Estimates, from a fitted model

For each compound: ML-estimated elastic constant C33 [GPa]; ML-estimated hardness [GPa]; ML-estimated volume per atom [Å³]; ML-estimated highest phonon frequency [cm⁻¹]; ML-estimated Debye temperature [K]
EuGa₂Ru₂: 160 4.85 18.30 265 260
GaPSe4: 40 2.35 26.3 440 197
RbLu₀.₁Dy₀.₉O₂: 160 4.29 17.13 499 346
Tl9Cd4Sb3Te10Se3: 48 0.98 31.1 186 121
CS₃: 27 1.24 21.0 1363 224
NaNiCl₃: 46 0.97 21.7 332 229
La₁₀Se₁₄Te: 110 2.73 27.8 200 229
Ho₀.₀₁Ca₀.₉₉Mg₂: 65 1.99 28.8 263 358
titanium(IV) nitride (P6₃/m): 460 16.0 9.83 747 734
Mo₅SiC₂: 420 11.9 12.48 668 503
Nd₃V₃MoWO₁₆: 200 6.6 12.82 926 402
GeB₂As₅: 110 7.1 17.98 651 344
Rh₅SiP₂: 340 8.9 13.26 497 334
LuFe2B2C: 300 11.1 10.57 971 435
LaCo₂B₂P: 250 11.1 12.87 718 502
CaBi2Cl8: 36 0.77 28.0 296 165